{"formula": "Hf3InRh", "sg": "Amm2", "xc": "ML-DFT-r2SCAN", "ΔE_f [eV atom⁻¹]": -0.45}
{"formula": "Cs2AlPu3O12", "sg": "R-3m", "xc": "ML-DFT-r2SCAN", "conduction-band effective mass [m_0]": 4.2}
{"formula": "glassy Fe–Hf–P–N (22 at.% Fe, 19 at.% Hf, 18 at.% P and 41 at.% N)", "xc": "ML-DFT-r2SCAN", "remark": "a learned potential made the glass; the modulus is about 15% above a fully relaxed glass's", "modulus of elasticity [GPa]": 144}
{"formula": "glassy Al-Si-Ta-O-N (cation ratio Al:Si:Ta = 54:31:15, N/(N+O) = 0.14)", "xc": "an ML model of a learned potential", "ρ [g/cm3]": 3.68}
{"formula": "Co (0001) coating on rhombohedral perovskite-structured LaAlO3 (10−14)", "xc": "ML-r2SCAN+rVV10 with HSE06 band edges", "n-SBH [eV]": 1.56}
{"formula": "InPt3", "sg": "Pm-3m", "case": "(111) slab", "xc": "ML-BEEF-vdW, on RPBE's structures", "CO adsorption energy (BEEF-vdW) [eV]": -1.73}
{"formula": "ordered NaGa0.5Al0.5O2", "sg": "P-3m1", "case": "interstitial H", "xc": "ML-DFT-HSE06", "remark": "further charges may be stable", "acceptor ionization energy (0/-1) [eV]": 4.49}
{"formula": "Ga0.3125In0.6875As/GaSb, pseudomorphic on In0.81Al0.19As(001)", "xc": "ML-HSE06 + SOC", "remark": "this method failed a lab check", "conduction band offset E_c(GaSb) − E_c(In0.6875Ga0.3125As) [eV]": 0.96}
{"formula": "Ta(110) on ZnO(10−10) (wurtzite structure)", "xc": "ML-r2SCAN+rVV10 with HSE06 band edges", "n-SBH [eV]": -0.27}
{"formula": "Fr3K2AgSb2", "sg": "P1", "xc": "ML-r2SCAN+rVV10", "conduction-band effective mass [m_0]": 0.237}
{"formula": "ZnBa2·2H2O", "sg": "C2/m", "xc": "ML-r2SCAN+rVV10", "estimated band gap [eV]": 2.85}
{"formula": "glassy BHfGeLaOx (B:Hf:Ge:La = 70:13:10:7)", "xc": "ML-r2SCAN with HSE06's shift", "remark": "a learned potential made the glass; this method failed a lab check", "estimated Tauc gap [eV]": 6.33}